Surrogate-model predictions

| Crystal | Method | Remark | Result |
|---|---|---|---|
| P6/mmm BaAg5(11-21)/R-3 ZnPtF6(01-12) interface | ML-estimated r2SCAN+rVV10 | this method failed a lab check: work of separation | work of separation (WoS) 2.19 J/m2 |
| P4/mmm FeNi(001)/P63/mmc zirconium(10-11) interface | ML-estimated r2SCAN+rVV10 | - | work of separation (WoS) 3.77 J/m2 |
| Fm-3m PtIn2(111)/P63/mmc tantalum disulfide (0001) interface | ML-estimated r2SCAN+rVV10 | - | work of separation (WoS) 1.01 J/m2 |
| rhodium(001) on a SnO2-terminated barium stannate (001) substrate | ML-estimated r2SCAN+rVV10 | this method failed a lab check: a work of adhesion's change between two substrates | interfacial cleavage energy 2.28 J/m2 |
| I4/mmm indium(110)/Ibam silicon diselenide (010) interface | ML-estimated r2SCAN+rVV10 | this method failed a lab check: work of separation | work of separation (WoS) 0.25 J/m2 |
| Pm-3m LuPd(110)/C2/c bismuth vanadate (110) interface | ML-estimated r2SCAN+rVV10 | this method failed a lab check: work of separation | work of separation (WoS) 2.61 J/m2 |
| Pbcn dimolybdenum carbide (111)/P42/nmc hafnium oxide (001) interface | ML-estimated r2SCAN+rVV10 | this method failed a lab check: work of separation | work of separation (WoS) 1.9 J/m2 |
| Pm-3m MgAu(111)/Pmmn Cu3Al(100) interface | ML-estimated r2SCAN+rVV10 | - | work of separation (WoS) 2.39 J/m2 |